Learned estimates of DFT results for materials that may not exist.

1. AgCu$_{3}$La$_{3}$ (space group #12): ML-DFT (r2SCAN) Drude plasma energy ħΩ_p 2.59 eV
2. Pt$_{6}$RhSb (space group #123): ML-DFT (r2SCAN) Drude plasma energy ħΩ_p 3.53 eV
3. Ga$_{5}$Ag$_{4}$Nb (space group #123): ML-DFT (r2SCAN) Drude plasma energy ħΩ_p 5.85 eV
4. InPdCd$_{2}$O$_{6}$ (space group #164): ML-DFT (r2SCAN) Drude plasma energy ħΩ_p 1.45 eV
5. Sr5Al4AgPt2Au4 (space group Pmmm): ML-DFT (r2SCAN) Drude plasma energy ħΩ_p 3.96 eV
6. Ni$_{4}$CoSc$_{11}$Y$_{3}$ (space group #95): ML-DFT (r2SCAN) Drude plasma energy ħΩ_p 1.48 eV
7. lanthanum dialuminide (space group #74): ML-DFT (r2SCAN) Drude plasma energy ħΩ_p 3.07 eV
8. AuCuGa$_{8}$CaSr$_{4}$ (space group #216): ML-DFT (r2SCAN) Drude plasma energy ħΩ_p 3.17 eV
9. FeCrSc (space group #24): ML-DFT (r2SCAN) Drude plasma energy ħΩ_p 2.28 eV
10. Sc3Cu2Ga6 (space group C2/m): ML-DFT (r2SCAN) Drude plasma energy ħΩ_p 3.61 eV
11. ThCu4NiAgSn (space group Fm-3m): ML-DFT (r2SCAN) Drude plasma energy ħΩ_p 3.78 eV
12. Cu$_{6}$Ga$_{3}$Ti$_{3}$ZrMg (space group #115): ML-DFT (r2SCAN) Drude plasma energy ħΩ_p 3.03 eV